Approximate values: calculated results with some random noise added.

Density functional theory with approximate r²SCAN puts the segregation energy E_seg from the Si₀.₇₅Ge₀.₂₅ interior for substitutional Zn on Ge or Si sites at the Si/Si₀.₇₅Ge₀.₂₅(001) heterointerface (1.66×10¹⁴ per cm²) (remark: the alloy is an ordered stand-in) at 0.0 eV.
The segregation energy from bulk Si for the Si₀.₅Ge₀.₅/Si(110) interface containing Cl interstitials (0.6×10¹⁴ per cm²) (remark: the alloy is an ordered stand-in), according to approximate r²SCAN, is -0.28 eV.
Note that the approximate r²SCAN segregation energy E_seg from the Si₀.₇₅Ge₀.₂₅ interior for substitutional Sn on Ge or Si sites at the Si/Si₀.₇₅Ge₀.₂₅(001) heterointerface (1.66×10¹⁴ per cm²) (remark: the alloy is an ordered stand-in) is -0.02 eV.
Our approximate r²SCAN estimate of the segregation energy E_seg from the GaAs interior for the In₀.₂₅Ga₀.₇₅As/GaAs(001) heterojunction with an interfacial Bi_As defect (1.56×10¹⁴ per cm²) is about -0.1 eV.
The approximate HSE06 number for the segregation energy E_seg from the Si₀.₅Ge₀.₅ interior of the Si₀.₅Ge₀.₅/Ge(001) interface containing Cu interstitials (1.55×10¹⁴ per cm²) (remark: another sort of site lies lower; the alloy is an ordered stand-in) is 0.01 eV.
For the Si₀.₅Ge₀.₅/Ge(001) interface containing H interstitials (1.55×10¹⁴ per cm²) (remark: the alloy is an ordered stand-in), the segregation energy from bulk Ge expected from approximate HSE06 is -0.15 eV.
This section concerns the Si₀.₇₅Ge₀.₂₅/Si(001) interface containing Cl interstitials (0.84×10¹⁴ per cm²) (remark: the alloy is an ordered stand-in), whose segregation energy from bulk Si in approximate r²SCAN is -0.05 eV.
The predicted segregation energy E_seg from the GaN interior for Te in place of N at the interface of AlN on GaN(0001) (2.85×10¹⁴ per cm²), using approximate r²SCAN, is 0.0 eV.
Our approximate HSE06 estimate of the segregation energy E_seg from the AlN interior for C in place of N at the interface of AlN on GaN(0001) (2.85×10¹⁴ per cm²) is about -0.87 eV.
The approximate HSE06 value of the segregation energy from bulk Ge for F as an interstitial at the interface of Ge on Si(001) (1.69×10¹⁴ per cm²) is about -0.10 eV.
Density functional theory with approximate r²SCAN puts the segregation energy E_seg from the Si₀.₅Ge₀.₅ interior for Te substituting for Ge or Si at the Si₀.₅Ge₀.₅/Si(110) heterointerface (1.19×10¹⁴ per cm²) (remark: the alloy is an ordered stand-in) at about 0.00 eV.
Based on approximate HSE06, the segregation energy E_seg from the GaAs interior for interfacial Ge occupying Ga or In lattice sites in the In₀.₂₅Ga₀.₇₅As/GaAs(001) heterostructure (1.56×10¹⁴ per cm²) is estimated at -0.1 eV.
The segregation energy from bulk Si obtained with approximate r²SCAN for gallium substituted for germanium or silicon at the interface of Ge grown on Si(001) (1.69×10¹⁴ per cm²) is about -0.55 eV.
Approximate r²SCAN segregation energy E_seg from the Si₀.₅Ge₀.₅ interior for the Si₀.₅Ge₀.₅/Ge(001) heterojunction with an interfacial Ge or Si atom replaced by Ga (0.78×10¹⁴ per cm²) (remark: the alloy is an ordered stand-in): about -0.10 eV.
[approximate r²SCAN] The segregation energy E_seg from the Si₀.₅Ge₀.₅ interior for S substituting for Ge or Si at the Si₀.₅Ge₀.₅/Si(111) heterointerface (0.65×10¹⁴ per cm²) (remark: the alloy is an ordered stand-in) is -0.14 eV.
According to approximate r²SCAN, the segregation energy from bulk Si for Na as an interstitial at the interface of GaP on Si(001) (1.69×10¹⁴ per cm²) equals about 0.01 eV.
